Surrogate-model predictions

wurtzite AlN, complex of germanium substituting for aluminum and molybdenum on the aluminum site by ML-estimated HSE06 (remark: shallow levels aren't counted) => +1/0 transition level relative to the CBM (downward) 1.5 eV
alpha-Al2O3, C_Al-Sr_Al pair by ML-predicted HSE06 (remark: shallow levels aren't counted) => transition level below conduction band (0/-1) 2.94 eV
InGaZnO4, B interstitial carrying total charge +1, ordered crystalline by surrogate HSE06 => diffusion barrier 1.39 eV
3C-SiC in F-43m, Mn_Si-Li_i pair by surrogate HSE06 => binding energy (positive if they attract) (Mn_Si(-1) + Li_i(+1) → Mn_Si–Li_i(0)) 1 eV
monoclinic HfO2 in P21/c, substitutional Te on the O sublattice paired with a Hf vacancy by estimated HSE06 => energy lowering upon pairing, Te_O(+2) + v_Hf(0) → Te_O–v_Hf(+2) 7.66 eV
LaAlO3, Sc on interstitial sites in charge state +1, rhombohedral by estimated r2SCAN => hopping barrier for long-range diffusion 1.42 eV
anatase TiO2, interstitial Co atoms in charge state +1 by ML-r2SCAN => energy barrier for diffusion (excluding formation) 0.85 eV
bulk 2H-MoS2, manganese atom at an interstitial site beside fluorine substituting for sulfur by ML-HSE06 => binding energy of the complex formed via F_S(0) + Mn_i(+2) → F_S–Mn_i(+2) 0.5 eV
Si3N4, interstitial B atoms, q = +3, β-phase by ML-HSE06 => hopping barrier for long-range diffusion 0.78 eV
zinc-blende GaAs, Se on As's site next to Si on Ga's site by ML-HSE06 (remark: shallow levels aren't counted) => +2/0 level relative to the VBM 1.11 eV
zinc-blende ZnS, one Co atom in an interstitial position directly beside substitutional Zn on the S site by surrogate HSE06 => binding energy (positive if they attract) (Fermi level at the valence band's top) -1.63 eV
wurtzite GaN, first-neighbour pair formed by one Sn atom in place of a host Ga atom and a single F interstitial by estimated HSE06 => binding energy with pair and constituents neutral 3.14 eV
α-quartz SiO2, P on O's site next to interstitial H by ML-HSE06 => binding energy for P_O(0) + H_i(+1) → P_O–H_i(+1) 1.08 eV
alpha-quartz GeO2, complex of an empty Ge lattice site and the Zr_Ge substitutional defect at nearest-neighbour separation by ML-estimated HSE06 (remark: shallow levels aren't counted) => (0/-1) level measured from the valence band maximum 2.93 eV
germanium, Al_Ge-In_Ge complex by surrogate HSE06 (remark: shallow levels aren't counted) => transition level above valence band (-1/-2) 0.37 eV
Pt, Ca_Pt with a neighbouring V_Pt, fcc by ML-estimated r2SCAN => hopping barrier for long-range diffusion 1.71 eV
diamond cubic Si in Fd-3m, nearest-neighbour configuration of Cr at an interstitial site and one Ni atom in an interstitial position by estimated HSE06 => equilibrium binding energy at the valence band's top 0.22 eV
wurtzite ZnO, S atom occupying an O site beside C replacing an O atom by estimated HSE06 (remark: shallow levels aren't counted) => ε(0/-1) referenced to the valence band edge 2.23 eV
2H-WSe2 in P63/mmc, interstitial Li atom with the Ti-on-W substitution as its nearest neighbour by ML-estimated HSE06 => binding energy (positive if they attract) (Fermi level at the valence band's top) 0.29 eV
bulk hexagonal BN, substitutional lanthanum on the boron sublattice next to a copper atom at an interstitial site by ML-estimated HSE06 => binding energy of the complex formed via La_B(0) + Cu_i(-1) → La_B–Cu_i(-1) 1.53 eV
HfZrO4 in Pc, Ta atom occupying a Hf site beside B at a Zr site, an ordered alloy by ML-estimated HSE06 => fixed-charge binding energy for B_Zr(+2) + Ta_Hf(+1) → B_Zr–Ta_Hf(+3) 0.16 eV
zinc-blende CdTe, C on Te's site next to O on Te's site by estimated HSE06 (remark: shallow levels aren't counted) => ε(+2/0) referenced to the valence band edge 0.04 eV
β-Ga2O3, Ba occupying one Ga site directly beside the F interstitial by ML-estimated HSE06 (remark: shallow levels aren't counted) => transition level above valence band (0/-1) 1.62 eV
ZrSiO4 in I41/amd, migration of interstitial Re, zircon-type, charge +2 by ML-estimated r2SCAN => rate-limiting migration barrier 1.22 eV
diamond, nearest-neighbor pair of a Na interstitial and Nb replacing a C atom by ML-predicted HSE06 => binding energy (positive if they attract) (Nb_C(0) + Na_i(+1) → Nb_C–Na_i(+1)) 0.89 eV
monoclinic ZrO2, P on O's site next to W on Zr's site by ML-HSE06 (remark: shallow levels aren't counted) => (+7/+5) level measured from the valence band maximum 1.83 eV
zinc-blende SiGe, missing germanium atom paired with a manganese interstitial, an ordered alloy by estimated HSE06 => binding energy (positive if they attract) (v_Ge(-1) + Mn_i(+1) → v_Ge–Mn_i(0)) 2.66 eV
bixbyite In2O3, one S atom in place of a host O atom with the F-on-O substitution as its nearest neighbour by ML-estimated HSE06 => binding energy of the pair in charge state +7 -1.48 eV